These calculated values have been blurred a little, so none is exact

Calculations on the Ga_Al-Ga_Al pair in θ-Al2O3 with approximate HSE06 (remark: some electrons of Ga_Al–Ga_Al(-2) may be the host's own; the host may rearrange around Ga_Al–Ga_Al(-2)) yield a 0/-2 thermodynamic level (from VBM) of 6.4 eV.
With approximate HSE06, we obtain for substitutional N on the O site and C occupying one O site on neighbouring sites in monoclinic ZrO2 (remark: a level of C_O–N_O may be missing) a +1/-3 level relative to the VBM of 3.94 eV.
With approximate HSE06, we obtain for Ta on Hf's site next to interstitial N in monoclinic HfO2 (space group P21/c) (remark: Ta_Hf–N_i can rearrange into a lower defect) a position of the +4/+3 level above the VBM of 1.43 eV.
Calculations on C on O's site next to interstitial Cu in low quartz (SiO2) with approximate HSE06 (remark: C_O–Cu_i(+3) may not be converged; the host may rearrange around C_O–Cu_i(+3)) yield a +3/+2 ionization level above the VBM of 0.56 eV.
Calculations on a single Si vacancy adjacent to P substituting for Si in 3C-SiC (space group F-43m) with approximate HSE06 (remark: P_Si–v_Si can rearrange into a lower defect) yield a location of ε(0/-1) above the valence band edge of 1.95 eV.